Surrogate-model predictions for possibly hypothetical materials (not calculations):

compound	space group	case	functional	remark	result
Sc7As3Se	Pc	(021) surface	ML-DFT-r2SCAN	-	surface energy σ 1.15 J m-2
CsBeP	P6₃/mmc, #194	-	ML-HSE06 with spin-orbit coupling where it matters, averaged at 300 K, over all directions	-	HSE06 mean hole effective mass mh* 0.51 m₀
amorphous Ge₄₇Sb₂₈Te₂₅ (at.%)	-	-	ML-r2SCAN+rVV10	a learned potential made the glass	mass density 5.67 g/cc
YIrSn₃	I4mm, #107	-	ML-DFT-r2SCAN	-	plasma frequency 3.23 eV